These calculated values have been blurred a little, so none is exact.

At the approximate r2SCAN (Ansatz, on a learned potential's structure, mesh ang: 32) level, the segregation energy per defect for a Σ19(331) grain boundary in copper with interstitial oxygen at site 1 and sulfur replacing the host atom at the compressed site is -0.2 eV.
This section concerns the $\mathrm{V_{Hf}}$–$\mathrm{H_{i}}$ center in hafnium oxide (Pca2$_1$, no. 29), whose transition level below conduction band (-1/-3) in approximate DFT-HSE06 is about 4.30 eV.
The approximate HSE06 + spin-orbit coupling number for the segregation energy from the bulk of Sb for Si in the film (site 3, with 3 Y and 3 Si as neighbours) at a contact of amorphous Y0.33Si0.67 on Si, sample 4 is about -1.5 eV.
Within approximate PBE0, the transition level above valence band (+5/-1) for C on O's site next to F on O's site in monoclinic ZrO2 (P21/c) comes to about 2.9 eV.
The approximate DFT-r2SCAN number for the metastable transition level above valence band (+1/0) of the $\mathrm{Ga_{Cd}}$–$\mathrm{Ga_{Cd}}$ center in zinc blende cadmium telluride is about 1.2 eV.
For the $\mathrm{Hf_{Zr}}$–$\mathrm{Si_{Zr}}$ center in monoclinic zirconia, approximate DFT-HSE06 gives the binding energy (positive if they attract) (Hf_Zr(0) + Si_Zr(-1) → Hf_Zr–Si_Zr(-1)) as 0.11 eV.
Q: What is the approximate DFT-r2SCAN lowest energy found relative to the nearest pair (charge +1, 4.59 Å apart) for Sr on La's site next to a vacancy of O in hexagonal La2O3 (P-3m1)? A: 0.41 eV.
What does approximate DFT-HSE06 give for the migration barrier (in all three dimensions) of $\mathrm{B_{i}}$ migration in α-quartz germanium dioxide (1+ charge state)? about 3.08 eV.
Checked the approximate DFT-r2SCAN migration barrier (within the (0 0 1) plane) for vacancy-mediated F diffusion on the O sublattice in wurtzite zinc oxide (3+ charge state) (remark: The guest and the vacancy have formal charges of one sign, so they may repel, and be kept together only by the definition; The lowest form's or the saddle's largest moves, in the smaller cell and then in HSE06, add up to over 0.8 Å, so HSE06's value is less sure) and got about 1.3 eV.
